{"compound": "BiGaO3", "space_group": "Pnma", "method": "ML-r²SCAN", "high-frequency dielectric constant ε_∞": 6.1}
{"compound": "Ba3Ta2O8", "space_group": "P2/m", "method": "ML-HSE06", "high-frequency dielectric constant ε_∞": 3.5}
{"compound": "Ga3AlSe4", "space_group": "P63mc", "method": "ML-r²SCAN and r²SCAN+rVV10", "high-frequency dielectric constant ε_∞": 6.6}
{"compound": "La5Yb3O12", "space_group": "I2_12_12_1", "method": "ML-r²SCAN", "high-frequency dielectric constant ε_∞": 4.1}
{"compound": "CaTiGeO5", "space_group": "P21/c", "method": "ML-HSE06", "high-frequency dielectric constant ε_∞": 3.9}
{"compound": "neodymium tantalate (NdTaO4)", "space_group": "I4_1/amd", "method": "ML-HSE06", "high-frequency dielectric constant ε_∞": 3.4}
{"compound": "MgIn3SnN5", "space_group": "P1", "method": "ML-r²SCAN", "optical dielectric constant calculated with r2SCAN": 7.3}
{"compound": "Mn2FePdO6", "space_group": "P2/m", "method": "ML-r²SCAN+U and HSE06", "high-frequency dielectric constant ε_∞": 7.5}
{"compound": "BaSc(InO3)F2", "space_group": "P-62c", "method": "ML-r²SCAN", "optical dielectric constant calculated with r2SCAN": 3.4}
{"compound": "sodium orthosilicate (Na4SiO4)", "space_group": "P-1", "method": "ML-r²SCAN", "high-frequency dielectric constant ε_∞": 2.4}
{"compound": "K3Cu2MgF9", "space_group": "Pmmm", "method": "ML-r²SCAN+rVV10 and HSE06", "high-frequency dielectric constant ε_∞": 2.2}
{"compound": "Na3AlBr6", "space_group": "C2/c", "method": "ML-HSE06", "high-frequency dielectric constant ε_∞": 2.9}